Estimates, from a fitted model

Each compound, then its ML-estimated band gap [electronvolts]
tetragonal ZnSi0.3Ge0.7As2 [No. 122] is 1.35
InSnSe3 is 1.34
monoclinic SrLiAsS3 [No. 14] is 2.56
Mn0.02Zn3.98SeS3 is 3.25
Ca3SiH6C10O9 is 4.46
Si0.079Ga0.005Ge0.891Sn0.025 is 0.67
NaMn0.3Eu0.7Bi is 0.17
NiPdTeO6 is 1.65
CrSi3SbO10 is 3.17
CsTi0.42W1.58O6 is 3.37
BaGeN2 is 3.27
Sn2SbO1.5Se0.5I3 is 1.60
Ba5Ga4Te4S7 is 2.18
Tb0.08Gd1.92O3 is 5.39
MnC2(SeN)2 is 3.85
K4HfSe3O9 is 4.83